# Machine-learning estimates for real and hypothetical materials (not simulated directly)

Calculations on the (010) facet of BeIn2SiS4 (P2/c) with ML-r2SCAN+rVV10 yield a surface energy σ of 0.2 J/m².

Calculations on the (100) facet of Cr4Zr3NbF24 (chromium zirconium niobium fluoride) (Pm) with ML-r2SCAN+U yield a surface energy σ of 0.3 J/m².

Calculations on the (10-10) surface of WS3 (P6) with ML-r²SCAN yield a surface energy σ of 0.1 J/m².

With ML-r2SCAN+rVV10, we obtain for the (100) facet of KAl6Po9Au (Fdd2) a surface energy σ of 0.4 J/m².

Calculations on the (001) facet of Ti6Nb6ZnSnSb6 (Pnma) with ML-r2SCAN+rVV10 yield a surface energy σ of 1.6 J/m².

Calculations on the (0001) facet of Y2MgHfTe6 (yttrium magnesium hafnium telluride) (P-31m) with ML-r²SCAN yield a surface energy σ of 0.1 J/m².

With ML-r2SCAN+rVV10, we obtain for the (21-30) surface of CsAu4 (P-6m2) a surface energy σ of 0.6 J/m².

With ML-r²SCAN, we obtain for the (110) surface of Hf9Zr3Ni4O4 (C2/m) a surface energy σ of 2.0 J/m².

With ML-r²SCAN, we obtain for the (100) facet of Ti3VCrGe10Rh (P-43m) a surface energy σ of 1.2 J/m².

With ML-r²SCAN, we obtain for the (11-1) surface of Ta2O5 (C2/c) a surface energy σ of 1.0 J/m².

Calculations on the (311) facet of fcc CoH with ML-r²SCAN yield a surface energy σ of 1.5 J/m².

Calculations on the (10-10) facet of Fe6SnGe (iron tin germanide) (P-6m2) with ML-r²SCAN yield a surface energy σ of 1.3 J/m².